Q: What does ML-r2SCAN+rVV10 give for CuAu(101) in contact with Ca-terminated CaZrO₃(010) (remark: this method failed a lab check)?
A: The ideal work of separation (W_sep) is 0.98 J m-2.

Task: estimate the ML-r2SCAN+rVV10 result for Fe(110) in contact with LiGaO₂(100) (remark: this method failed a lab check).
Answer: ideal work of separation (W_sep) 2.29 J m-2

Task: estimate the ML-r2SCAN+rVV10 result for Cu3Au(111) on TiSi2(111) (C49 structure) (remark: this method failed a lab check).
Answer: ideal work of separation (W_sep) 2.50 J m-2

Q: What does ML-r2SCAN+rVV10 give for Os(0001) in contact with tetragonal zirconia-structured ZrO₂(101) (remark: this method failed a lab check)?
A: The ideal work of separation (W_sep) is 1.57 J m-2.